Neural-network predictions (not calculations):

Ru (0001)/La-terminated La2SiO5 (010) (X1 oxyorthosilicate type) | ML-r2SCAN+rVV10 (remark: this method failed a lab check) | W_sep: 1.18 J m⁻²
In (101)/Nb-terminated NbB2 (0001) (aluminium diboride type) | ML-r2SCAN+rVV10 (remark: this method failed a lab check) | W_sep: 3.21 J m⁻²
Bi (0001)/LaPO4 (001) (monazite type) | ML-r2SCAN+rVV10 (remark: this method failed a lab check) | W_sep: 0.31 J m⁻²
W(110) on Ti5Si3(10−10) (Mn5Si3 structure) | ML-r2SCAN+rVV10 (remark: this method failed a lab check) | W_sep: 4.90 J m⁻²
Pb(001) on Al-ended Ti3AlC2(0001) (312 MAX structure) | ML-r2SCAN+rVV10 (remark: this method failed a lab check) | W_sep: 1.21 J m⁻²
TiAl (101)/Ru-terminated RuSi (111) (caesium chloride type) | ML-r2SCAN+rVV10 (remark: this method failed a lab check) | W_sep: 3.63 J m⁻²
Ca (001)/CoSi (110) (FeSi type) | ML-r2SCAN+rVV10 (remark: this method failed a lab check) | W_sep: 2.18 J m⁻²
Ni (111)/LaAlO3 (11−20) (rhombohedral perovskite type) | ML-r2SCAN+rVV10 (remark: this method failed a lab check) | W_sep: 1.47 J m⁻²
Pd (001)/V-terminated V3Si (111) (A15 type) | ML-r2SCAN+rVV10 (remark: this method failed a lab check) | W_sep: 4.92 J m⁻²
Sr (111)/ZrO2-terminated BaZrO3 (001) (cubic perovskite type) | ML-r2SCAN+rVV10 (remark: this method failed a lab check) | W_sep: 1.17 J m⁻²
Pd (111)/SnO2 (101) (rutile type) | ML-r2SCAN+rVV10 (remark: this method failed a lab check) | W_sep: 1.81 J m⁻²
Sn (100)/OsO2 (110) (rutile type) | ML-r2SCAN+rVV10 (remark: this method failed a lab check) | W_sep: 1.83 J m⁻²